1. film of Bi₂SiO₅(100) [Cmc2₁] on ZnGa₂S₄(100) [I4̄]: ML-r2SCAN+rVV10 with HSE06 band edges valence offset (film less substrate) -1.25 eV